According to ML-DFT-r2SCAN, Mg₅Pd₆Bi (Cmmm, orthorhombic) has a C13 of 94 GPa.